Calculated results with some random noise added

approximate HSE06 gives a single C atom replacing O as a nearest neighbour of one Y atom in place of a host Hf atom in m-HfO2 (remark: C_O–Y_Hf(+5) has rearranged away from the named sites; C_O–Y_Hf(+5) may not be converged) a CBM-referenced depth of ε(+5/+3) of 3.96 eV.